{"compound": "monoclinic Ni4CrB2O10", "space_group": "P2_1/c", "method": "ML-r2SCAN+U shifted to the HSE06 gap", "constringence": 7.7}
{"compound": "triclinic C9H14O4W", "space_group": "P-1", "method": "ML-r2SCAN+rVV10 shifted to the HSE06 gap", "constringence": 20.8}
{"compound": "orthorhombic AgCa2Cu2Si5O15H", "space_group": "Fdd2", "method": "ML-r2SCAN+U shifted to the HSE06 gap", "constringence": 32.0}
{"compound": "monoclinic PuH2CAs2O6", "space_group": "C2/m", "method": "ML-r2SCAN shifted to the HSE06 gap", "constringence": 18.8}
{"compound": "Cs4RbK3F8", "space_group": "R-3m", "method": "ML-r2SCAN shifted to the HSE06 gap", "constringence": 81}
{"compound": "Mg3CoF8", "space_group": "R-3m", "method": "ML-r2SCAN+U+rVV10 shifted to the HSE06 gap", "constringence": 102}
{"compound": "Ba2Mg(GaO3)2", "space_group": "Cc", "method": "ML-r2SCAN shifted to the HSE06 gap", "constringence": 41.0}
{"compound": "monoclinic UCa2K3O6", "space_group": "C2/m", "method": "ML-r2SCAN+U shifted to the HSE06 gap", "constringence": 39.9}
{"compound": "monoclinic NbBaFrO4", "space_group": "P2_1/m", "method": "ML-r2SCAN+rVV10 shifted to the HSE06 gap", "constringence": 40.0}
{"compound": "Sr2Mg2ZrO6", "space_group": "Pbcm", "method": "ML-r2SCAN+rVV10 shifted to the HSE06 gap", "constringence": 42.5}
{"compound": "Rb3AcV2Te8", "space_group": "P-3m1", "method": "ML-r2SCAN shifted to the HSE06 gap", "constringence": 5.55}
{"compound": "orthorhombic MgK2Te2", "space_group": "Cmc2_1", "method": "ML-r2SCAN+rVV10 shifted to the HSE06 gap", "constringence": 10.4}
{"compound": "monoclinic OF7P", "space_group": "Pm", "method": "ML-r2SCAN+rVV10 shifted to the HSE06 gap", "constringence": 75}
{"compound": "rhombohedral NbInO3", "space_group": "R3m", "method": "ML-r2SCAN shifted to the HSE06 gap", "constringence": 8.3}
{"compound": "monoclinic SrSiNi3O8", "space_group": "C2/m", "method": "ML-r2SCAN+U shifted to the HSE06 gap", "constringence": 9.3}
{"compound": "orthorhombic ZrO5Se", "space_group": "Pnma", "method": "ML-r2SCAN shifted to the HSE06 gap", "constringence": 35.9}
{"compound": "trigonal CaMg2P2O8", "space_group": "P-3", "method": "ML-r2SCAN shifted to the HSE06 gap", "constringence": 78}
{"compound": "triclinic PaCoCu2O6", "space_group": "P1", "method": "ML-r2SCAN+U shifted to the HSE06 gap", "constringence": 8.6}
{"compound": "orthorhombic C4H4AgF4N2VS", "space_group": "Cmce", "method": "ML-r2SCAN+rVV10 shifted to the HSE06 gap", "constringence": 14.5}
{"compound": "GaKSi3O8 feldspar", "space_group": "P-1", "method": "ML-r2SCAN shifted to the HSE06 gap", "constringence": 77}
{"compound": "orthorhombic GaZn2YbSr2O7", "space_group": "Ima2", "method": "ML-r2SCAN shifted to the HSE06 gap", "constringence": 40.3}
{"compound": "monoclinic CuAlS2O8", "space_group": "C2/m", "method": "ML-r2SCAN shifted to the HSE06 gap", "constringence": 73}
{"compound": "BaCoF5", "space_group": "P212121", "method": "ML-r2SCAN+U shifted to the HSE06 gap", "constringence": 40.9}
{"compound": "rhombohedral AgKF6", "space_group": "R-3m", "method": "ML-r2SCAN shifted to the HSE06 gap + SOC", "constringence": 9.1}
{"compound": "orthorhombic GaFeZnO4", "space_group": "Imma", "method": "ML-r2SCAN+U shifted to the HSE06 gap", "constringence": 21.4}
{"compound": "triclinic C30H18N6O4S12", "space_group": "P-1", "method": "ML-r2SCAN+rVV10 shifted to the HSE06 gap", "constringence": 7.8}
{"compound": "monoclinic TcK2Na3O6", "space_group": "Cc", "method": "ML-r2SCAN shifted to the HSE06 gap", "constringence": 6.9}
{"compound": "monoclinic CuTlLiBr3", "space_group": "P2_1", "method": "ML-r2SCAN+rVV10 shifted to the HSE06 gap", "constringence": 19.7}
{"compound": "tetragonal HBrF2", "space_group": "I4/mmm", "method": "ML-r2SCAN shifted to the HSE06 gap", "constringence": 34.7}
{"compound": "monoclinic Cr2SnBa2F14", "space_group": "P2/c", "method": "ML-r2SCAN+U shifted to the HSE06 gap", "constringence": 79}
{"compound": "C10H14B2Cl4N2O4Pd", "space_group": "P-1", "method": "ML-r2SCAN+rVV10 shifted to the HSE06 gap", "constringence": 25.9}
{"compound": "monoclinic Tl2Rb3CsCl6", "space_group": "C2/m", "method": "ML-r2SCAN+rVV10 shifted to the HSE06 gap", "constringence": 30.8}